Within ML-r2SCAN, trigonal TmY2Al3 in P-3m1 is found to have a universal anisotropic index of 3.5. Within ML-r2SCAN, RbZn in P63/mmc is found to have an ε2 at 633 nm of 3.6. Within ML-r2SCAN, hexagonal NbIn10Ni2Ru in P-62m is found to have a dip reflectivity R_dip of 55.6 %. tetragonal NaFeP in P4/nmm (absolute temperature 300 K) was studied in ML-r2SCAN, where its cutoff frequency for 90% of the phonon heat transport equals 177 cm^-1.